Q: What does ML-r2SCAN give for the Au-Mg-Ga compound Au7Mg2Ga2 (Imm2, #44)?
A: The 650 nm reflectance is 76.1 %.

Q: What does ML-r2SCAN give for Sc3Ru2Pd (P4/mmm)?
A: The 650 nm reflectance is 50.6 %.

Q: What does ML-r2SCAN give for Zn2GeB6Ir7 (Pmmm)?
A: The 650 nm reflectance is 45.7 %.

Q: What does ML-r2SCAN give for the La-Pd-Al compound LaPd3Al2 (P6/mmm, #191)?
A: The 650 nm reflectance is 61.6 %.

Q: What does ML-r2SCAN+rVV10 give for the Sr-Ga-Bi compound Sr2GaBi (P2_1/m, #11)?
A: The 650 nm reflectance is 40.2 %.

Q: What does ML-r2SCAN give for the Ti-V-Pd compound TiVPd (P-3m1, #164)?
A: The 650 nm reflectance is 62.1 %.

Q: What does ML-r2SCAN give for the Mg-V-Co compound MgVCo2 (P4/mmm, #123)?
A: The 650 nm reflectance is 57.0 %.

Task: estimate the ML-r2SCAN result for the Cr-Pd-Zn compound CrPdZn5 (Imma, #74).
Answer: 650 nm reflectance 58.5 %